{"compound": "CaZnTaN3", "space_group": "Cc", "method": "ML-hybrid DFT (HSE06)", "ε(0)": 12}
{"compound": "rhombohedral LiNbO3", "space_group": "R-3, no. 148", "system": "Mg substitutional on Li, growth conditions giving the lowest defect formation energy", "method": "ML-r2SCAN with HSE06 band edges", "remark": "further charges may be stable", "formation energy ΔE_f with the Fermi level at the center of the bandgap [eV]": -1.1}
{"compound": "glassy CoNbTa (atomic ratio Co:Nb:Ta = 77:16:7)", "method": "ML-DFT (r2SCAN)", "remark": "a learned potential made the glass", "formation energy E_f [eV per atom]": 0.1}
{"compound": "triclinic Li2Ca2Ge5O13", "space_group": "P-1, no. 2", "method": "ML-DFT (r2SCAN)", "B_0 [GPa]": 69}
{"compound": "monoclinic La3Ru2Al2", "space_group": "P21/m, no. 11", "system": "(1 0 2) slab", "method": "ML-RPBE", "DFT-RPBE CO adsorption energy [eV]": -2.1}
{"compound": "amorphous YTaO4 on GaN", "method": "ML-r2SCAN with hybrid band edges", "remark": "a learned potential made the glass; this method failed a lab check", "conduction band discontinuity (YTaO4 minus GaN) [eV]": 1.6}
{"compound": "bilayer of MoCl2", "method": "ML-r2SCAN+rVV10", "remark": "this method failed a lab check", "reversible work of separation per unit interface area [J/m²]": 0.21}
{"compound": "cubic N2O4", "space_group": "Im-3, no. 204", "method": "ML-r2SCAN+U", "formation enthalpy [eV per atom]": -0.2}
{"compound": "ZnSnNP", "space_group": "I212121", "method": "ML-r2SCAN+rVV10", "average lattice thermal conductivity κ_L at 300 K without isotope scattering (Boltzmann transport equation, r2SCAN) [W m-1 K-1]": 31}
{"compound": "Ge2SeCl2", "space_group": "P-31m", "method": "ML-r2SCAN+rVV10", "formation enthalpy [eV per atom]": -0.6}
{"compound": "cubic HfTiMn4", "space_group": "F-43m, no. 216", "method": "ML-PBEsol+SOC", "intrinsic resistivity at 300 K [μΩ cm]": 67}
{"compound": "ZrO2(−111) (baddeleyite type)–Cu3Au(111) interface", "method": "ML-r2SCAN+rVV10 with HSE06 band edges", "E_c − E_F at the interface [eV]": 1.6}
{"compound": "HS2IO8", "space_group": "P21/c", "method": "ML-r2SCAN+rVV10", "formation enthalpy [eV per atom]": -1.0}
{"compound": "Ag(111) on TiO2-ended SrTiO3(001) (cubic perovskite structure)", "method": "ML-r2SCAN+rVV10 with HSE06 band edges", "E_c − E_F at the interface [eV]": 0.3}
{"compound": "cubic ScHfCoRu", "space_group": "F-43m, no. 216", "system": "(1 1 1) slab", "method": "ML-DFT (r2SCAN)", "vacuum work function [eV]": 3.5}
{"compound": "Pd2BiSe6", "space_group": "P42/mnm", "method": "ML-DFT (r2SCAN)", "G-modulus [GPa]": 20}
{"compound": "MnGe2O4", "space_group": "I-42m", "method": "ML-r2SCAN+rVV10", "average linear thermal expansion coefficient at 300 K [×10⁻⁶ K⁻¹]": 6}
{"compound": "triclinic Fr5Cd21H4I36Cl", "space_group": "P-1, no. 2", "method": "ML-hybrid DFT (HSE06)", "estimated energy gap [eV]": 2.7}
{"compound": "orthorhombic SrGeOSe2", "space_group": "P212121, no. 19", "system": "(0 0 1) slab", "method": "ML-DFT (r2SCAN)", "IP [eV]": 5.5}
{"compound": "rhombohedral TbAg2Ga", "space_group": "R3m, no. 160", "method": "ML-DFT (r2SCAN)", "B_0 [GPa]": 85}
{"compound": "tetragonal SrSO4", "space_group": "I41/amd, no. 141", "system": "(0 0 1) slab", "method": "ML-DFT (r2SCAN)", "E_surf [J/m²]": 0.4}
{"compound": "junction between InGaAs (In content 62.5%) and Al0.625Ga0.375As0.5Sb0.5 grown on InP(001)", "method": "ML-HSE06+SOC", "remark": "this method failed a lab check", "VBO (In0.625Ga0.375As − Al0.625Ga0.375As0.5Sb0.5) [eV]": -0.1}
{"compound": "K2SrScCrIn4O10", "space_group": "P3", "method": "ML-DFT (r2SCAN)", "B_0 [GPa]": 100}
{"compound": "P–Ta–Nb–O glass (17.1 at.% P, 9.4 at.% Ta, 2 at.% Nb and 71.4 at.% O)", "method": "ML-r2SCAN+rVV10", "remark": "a learned potential made the glass", "formation energy E_f [eV per atom]": -2.6}
{"compound": "V3Sn/O-terminated diamond(100) contact", "method": "ML-r2SCAN with HSE06 band edges", "remark": "this method failed a lab check", "E_c − E_F at the interface [eV]": 2.9}
{"compound": "ZrGe2 on AlGaN2(000-1)", "method": "ML-r2SCAN with HSE06 band edges", "remark": "this method failed a lab check", "E_c − E_F at the interface [eV]": 2.1}
{"compound": "Pb(100) [Fm-3m] on SnS(100) [Pnma]", "method": "ML-r2SCAN+rVV10 with HSE06 band edges", "remark": "this method failed a lab check", "E_c − E_F at the interface [eV]": 0.4}
{"compound": "tetragonal CaTaB", "space_group": "P4/nmm, no. 129", "method": "ML-DFT (r2SCAN)", "B_0 [GPa]": 58}
{"compound": "triclinic Al3Ga3Rh2O12", "space_group": "P-1, no. 2", "method": "ML-hybrid DFT (HSE06)", "clamped-ion dielectric permittivity ε(∞)": 3.9}
{"compound": "B-type pentoxide-structured Nb2O5(110)–Re(0001) interface", "method": "ML-r2SCAN+rVV10", "remark": "this method failed a lab check", "interfacial cleavage energy [J/m²]": 1.5}
{"compound": "monoclinic Sr21Sm2P9O45", "space_group": "P2/m, no. 10", "method": "ML-hybrid DFT (HSE06)", "remark": "4f levels left out", "estimated energy gap [eV]": 0.4}
{"compound": "junction between In0.5Al0.3125Ga0.1875As and GaAs grown on Al0.9375Ga0.0625As(001)", "method": "ML-HSE06+SOC", "remark": "this method failed a lab check", "CBO (GaAs − In0.5Al0.3125Ga0.1875As) [eV]": 0.1}